* a-Si-Ti-Mg-O (cation ratio Si:Ti:Mg = 66:23:11): ML-DFT-HSE06 (remark: a learned potential made the glass) estimated gap with tail states 4.48 eV
* amorphous gallium-germanium-arsenic-selenium (15 at.% Ga, 30 at.% Ge, 7 at.% As and 48 at.% Se): ML-DFT-HSE06 (remark: a learned potential made the glass) estimated gap without tail states 1.96 eV
* amorphous germanium-silicon-tellurium-selenium (25 at.% Ge, 8 at.% Si, 48 at.% Te and 19 at.% Se): ML-r2SCAN+D3 (remark: a learned potential made the glass) estimated gap without tail states 1.11 eV
* amorphous tin-gallium-selenium-sulfur (18 at.% Sn, 6 at.% Ga, 61 at.% Se and 15 at.% S): ML-DFT-HSE06 (remark: a learned potential made the glass) estimated gap without tail states 1.76 eV
* amorphous silicon-arsenic-tellurium (22 at.% Si, 13 at.% As and 65 at.% Te): ML-DFT-HSE06 (remark: a learned potential made the glass) estimated gap without tail states 1.59 eV
* amorphous Mg/Ti-doped SiO$_{2}$ (13 cation % Mg and 4 cation % Ti): ML-DFT-r2SCAN (remark: a learned potential made the glass) estimated gap with tail states 3.42 eV
* a-Si$_{24.6}$Al$_{7.4}$Sr$_{7}$O$_{48.2}$N$_{12.8}$: ML-DFT-HSE06 (remark: a learned potential made the glass) estimated gap with tail states 4.57 eV
* a-Ti-Si-Ta-O (cation ratio Ti:Si:Ta = 58:35:7): ML-DFT-HSE06 (remark: a learned potential made the glass) estimated gap with tail states 4.25 eV
* a-Ge$_{30.7}$Y$_{2.4}$Sc$_{1.7}$O$_{59.9}$N$_{5.2}$: ML-DFT-r2SCAN (remark: a learned potential made the glass) estimated gap with tail states 3.17 eV
* amorphous Sb38Ta32Ti30 oxynitride with 23% N: ML-DFT-r2SCAN (remark: a learned potential made the glass) estimated gap with tail states 2.27 eV
* amorphous germanium-arsenic-selenium (17 at.% Ge, 12 at.% As and 71 at.% Se): ML-r2SCAN+D3 (remark: a learned potential made the glass) estimated gap without tail states 1.78 eV
* a-Si$_{29.6}$Ti$_{6.9}$O$_{44.4}$N$_{19}$: ML-DFT-r2SCAN (remark: a learned potential made the glass) estimated gap with tail states 1.99 eV
* amorphous Sb31Si8S61: ML-r2SCAN+D3 (remark: a learned potential made the glass) estimated gap without tail states 2.02 eV
* a-Si-La-Mg-O (cation ratio Si:La:Mg = 66:29:5): ML-DFT-HSE06 (remark: a learned potential made the glass) estimated gap with tail states 5.79 eV
* amorphous La44Y30Si26 oxide: ML-DFT-r2SCAN (remark: a learned potential made the glass) estimated gap with tail states 4.29 eV
* amorphous gallium-tellurium-sulfur (17 at.% Ga, 51 at.% Te and 32 at.% S): ML-r2SCAN+D3 (remark: a learned potential made the glass) estimated gap without tail states 1.01 eV
* a-Si$_{24.6}$La$_{11.9}$Y$_{1.9}$O$_{45}$N$_{16.6}$: ML-DFT-HSE06 (remark: a learned potential made the glass) estimated gap with tail states 4.47 eV
* amorphous Al48Y24Sc20Si8 oxide: ML-DFT-HSE06 (remark: a learned potential made the glass) estimated gap with tail states 5.39 eV
* a-Si-Ta-Sc-O (cation ratio Si:Ta:Sc = 65:30:5): ML-DFT-HSE06 (remark: a learned potential made the glass) estimated gap with tail states 5.18 eV
* a-Mg$_{24.3}$Ge$_{20.7}$O$_{33.5}$N$_{21.4}$: ML-DFT-r2SCAN (remark: a learned potential made the glass) estimated gap with tail states 2.67 eV
* a-Si$_{30.4}$La$_{4.9}$O$_{57.5}$N$_{7.1}$: ML-DFT-r2SCAN (remark: a learned potential made the glass) estimated gap with tail states 3.75 eV
* amorphous As16Sb18Se66: ML-DFT-HSE06 (remark: a learned potential made the glass) estimated gap without tail states 1.79 eV
* amorphous germanium-silicon-tellurium-sulfur (16 at.% Ge, 16 at.% Si, 27 at.% Te and 41 at.% S): ML-r2SCAN+D3 (remark: a learned potential made the glass) estimated gap without tail states 1.57 eV
* amorphous arsenic-antimony-selenium (3 at.% As, 16 at.% Sb and 81 at.% Se): ML-r2SCAN+D3 (remark: a learned potential made the glass) estimated gap without tail states 1.18 eV